Estimated by a model fitted to DFT

Os(0001) on MgO(110) (rock salt structure) by ML-estimated r2SCAN+rVV10 (remark: this method failed a lab check: a work of adhesion's change between two substrates) -> reversible work per unit area to separate the interface into two free surfaces 2.36 J m-2
tetragonal dimolybdenum boride (001)/α-Ta(110) interface by ML-estimated r2SCAN+rVV10 -> work per unit area to separate the interface into two free surfaces 5.7 J m-2
Ca(111) on AlF3(01−12) (rhombohedral trifluoride structure) by ML-estimated r2SCAN+rVV10 (remark: this method failed a lab check: a work of adhesion's change between two substrates) -> reversible work per unit area to separate the interface into two free surfaces 1.08 J m-2
tetragonal tungsten monoboride (112)/orthorhombic YGe3(010) interface by ML-estimated r2SCAN+rVV10 -> work per unit area to separate the interface into two free surfaces 2.92 J m-2
hexagonal potassium phosphide (0001)/orthorhombic iron diphosphide (010) interface by ML-estimated r2SCAN+rVV10 -> work per unit area to separate the interface into two free surfaces 0.78 J m-2
rhombohedral MgB9N(0001)/cubic indium antimonide (111)A interface by ML-estimated r2SCAN+rVV10 -> work per unit area to separate the interface into two free surfaces 0.96 J m-2
Pm-3m NdCd(100) on F-43m NiMnSb(100) by ML-estimated r2SCAN+rVV10 -> work per unit area to separate the interface into two free surfaces 2.94 J m-2
hexagonal titanium monoselenide (10-10)/orthorhombic potassium triselenide (010) interface by ML-estimated r2SCAN+rVV10 (remark: this method failed a lab check: work of separation) -> work per unit area to separate the interface into two free surfaces 1.46 J m-2
cubic tantalum nitride (100)/cubic lithium antimonide (100) interface by ML-estimated r2SCAN+rVV10 (remark: this method failed a lab check: work of separation) -> work per unit area to separate the interface into two free surfaces 1.14 J m-2
gallium(010)/Y-terminated aluminium diboride-type yttrium diboride (0001) by ML-estimated r2SCAN+rVV10 (remark: this method has passed no lab check, and failed one on pairs that react) -> reversible work per unit area to separate the interface into two free surfaces 2.59 J m-2
cubic lead titanate (100)/orthorhombic barium titanate (010) interface by ML-estimated r2SCAN+rVV10 -> work per unit area to separate the interface into two free surfaces 1.45 J m-2
WC-type zirconium monotelluride (10-10)/L21 Co2MnSn(100) interface by ML-estimated r2SCAN+rVV10 -> work per unit area to separate the interface into two free surfaces 1.87 J m-2
tetragonal yttrium disilicide (001)/hexagonal niobium nitride (10-11) interface by ML-estimated r2SCAN+rVV10 -> work per unit area to separate the interface into two free surfaces 3.11 J m-2
orthorhombic SrNbO3(010)/cubic iridium triphosphide (100) interface by ML-estimated r2SCAN+rVV10 (remark: this method failed a lab check: work of separation) -> work per unit area to separate the interface into two free surfaces 1.93 J m-2
cubic TiIr3(110)/cubic LaPt2(110) interface by ML-estimated r2SCAN+rVV10 -> work per unit area to separate the interface into two free surfaces 4.38 J m-2
Fm-3m CrN(100) on Immm RbO(001) by ML-estimated r2SCAN+rVV10 -> work per unit area to separate the interface into two free surfaces 0.54 J m-2
P-43m Cu3NbS4(110) on Fd-3m La2Zr2O7(110) by ML-estimated r2SCAN+rVV10 -> work per unit area to separate the interface into two free surfaces 0.66 J m-2
B2 VTc(111)/fluorite-type nickel disilicide (111) interface by ML-estimated r2SCAN+rVV10 -> work per unit area to separate the interface into two free surfaces 4.33 J m-2
ferroelectric orthorhombic zirconia(110)/C-type lutetium oxide (110) interface by ML-estimated r2SCAN+rVV10 -> work per unit area to separate the interface into two free surfaces 3.13 J m-2
hexagonal dihafnium sulfide (0001)/orthorhombic Y3Ge5(001) interface by ML-estimated r2SCAN+rVV10 -> work per unit area to separate the interface into two free surfaces 3.48 J m-2
cubic scandium dodecaboride (100)/tetragonal niobium phosphide (001) interface by ML-estimated r2SCAN+rVV10 -> work per unit area to separate the interface into two free surfaces 4.11 J m-2
tantalum nitride (10-10) (P-62m)/orthorhombic lanthanum scandate (001) interface by ML-estimated r2SCAN+rVV10 (remark: this method failed a lab check: work of separation) -> work per unit area to separate the interface into two free surfaces 2.37 J m-2
P63/mmc Sr(0001) on P21/c TaON(100) by ML-estimated r2SCAN+rVV10 (remark: this method failed a lab check: work of separation) -> work per unit area to separate the interface into two free surfaces 1.81 J m-2
Fm-3m NiSi2(111) on C2/c Ta6S(001) by ML-estimated r2SCAN+rVV10 -> work per unit area to separate the interface into two free surfaces 3.84 J m-2
β-W(100)/marcasite-type copper diselenide (010) interface by ML-estimated r2SCAN+rVV10 -> work per unit area to separate the interface into two free surfaces 3.46 J m-2
fcc lead(111)/trigonal silicon ditelluride (01-11) interface by ML-estimated r2SCAN+rVV10 -> work per unit area to separate the interface into two free surfaces 0.59 J m-2
tetragonal Ta2Ni(110)/hexagonal magnesium(10-10) interface by ML-estimated r2SCAN+rVV10 -> work per unit area to separate the interface into two free surfaces 2.94 J m-2
tetragonal pentamolybdenum trisilicide (110)/cubic Ca3SnO(110) interface by ML-estimated r2SCAN+rVV10 (remark: this method failed a lab check: work of separation) -> work per unit area to separate the interface into two free surfaces 1.74 J m-2
hexagonal nickel antimonide (10-10)/chalcopyrite CaGeN2(001) interface by ML-estimated r2SCAN+rVV10 (remark: this method failed a lab check: work of separation) -> work per unit area to separate the interface into two free surfaces 1.05 J m-2
titanium(0001)/B-terminated aluminium diboride-type scandium diboride (0001) by ML-estimated r2SCAN+rVV10 (remark: this method has passed no lab check, and failed one on pairs that react) -> reversible work per unit area to separate the interface into two free surfaces 7.07 J m-2
P6322 Ni3N(10-11) on R32 Ni3Se2(10-11) by ML-estimated r2SCAN+rVV10 -> work per unit area to separate the interface into two free surfaces 2.48 J m-2
P42/mnm CrO2(110) on Pbcn W2C(010) by ML-estimated r2SCAN+rVV10 -> work per unit area to separate the interface into two free surfaces 3.03 J m-2